Estimated by a model fitted to DFT

Crystal & Space group & Case & Method & Remark & Result \\
\hline
baddeleyite-type HfO2 & - & complex of substitutional C on the Hf site and one Be atom in an interstitial position at nearest-neighbour separation & surrogate HSE06 & shallow levels aren't counted & E(-2/-3) − E_VBM 5.19 eV \\
4H-SiC & P63mc & K in place of one C atom beside F replacing a C atom & estimated HSE06 & shallow levels aren't counted & +3/+2 ionization level above the VBM 0.28 eV \\
Si2N2O & Cmc21 & Fe_Si-Sc_Si pair & surrogate HSE06 & shallow levels aren't counted & transition level above valence band (0/-1) 1.14 eV \\
wurtzite AlN & - & Mo_Al substitution beside C replacing a N atom & ML-predicted HSE06 & shallow levels aren't counted & thermodynamic -1/-2 level above the valence band 5.43 eV \\
bixbyite In2O3 & - & nearest-neighbor pair of substitutional tungsten on the indium sublattice and substitutional indium on the oxygen sublattice & surrogate HSE06 & shallow levels aren't counted & transition level above valence band (+6/+2) 0.94 eV \\
zinc-blende GaAs & F-43m & first-neighbour pair formed by the Na interstitial and C occupying one Ga site & surrogate HSE06 & shallow levels aren't counted & +2/0 level relative to the VBM 0.81 eV \\
c-elemental silicon & - & interstitial vanadium atom adjacent to a Si interstitial & estimated HSE & shallow levels aren't counted & transition level above valence band (0/-1) 1.1 eV \\
β-Ga2O3 & - & one Y atom in place of a host Ga atom with As occupying one Ga site as its nearest neighbour & ML-predicted HSE06 & shallow levels aren't counted & +2/0 thermodynamic level (from VBM) 2.88 eV \\
bulk 2H-WSe2 & - & Ge-on-W substitution paired with a single W vacancy at nearest-neighbour distance & ML-estimated HSE06 & shallow levels aren't counted & transition level for -1/-2 relative to the VBM 0.73 eV \\
α-Al2O3 & - & As_O substitutional defect immediately neighbouring Li at a site normally held by Al & estimated HSE06 & shallow levels aren't counted & 0/-1 ionization level above the VBM 2.95 eV \\
cubic diamond (C) & - & Mn on the C site next to substitutional O on the C sublattice & ML-estimated HSE06 & shallow levels aren't counted & -1/-2 ionization level above the VBM 5.12 eV \\
HfZrO4 & Pc & Sr_Hf-W_Hf complex, an ordered alloy & ML-predicted HSE06 & shallow levels aren't counted & energy of the +2/0 transition above the valence band top 0.9 eV \\
bulk hexagonal BN & - & complex of B at a N site and a Ta atom occupying a B site & ML-predicted HSE06 & shallow levels aren't counted & transition level above valence band (0/-1) 4.07 eV \\
rock-salt MgO & - & Ga at a site normally held by Mg and the Zr_Mg substitutional defect on neighbouring sites & ML-estimated HSE06 & shallow levels aren't counted & +1/0 level, VBM-referenced 5.31 eV \\
CuAu-I ordered InGaAs2 & P-4m2 & Ta substituting for In next to Ti replacing a Ga atom, an ordered alloy & ML-HSE06 & shallow levels aren't counted & E(+3/+2) − E_VBM 0.09 eV \\
wurtzite GaN & P63mc & Mn on Ga's site next to interstitial vanadium (V, which isn't a vacancy) & estimated HSE06 & shallow levels aren't counted & ε(+1/0) − E$_{v}$ 2.63 eV \\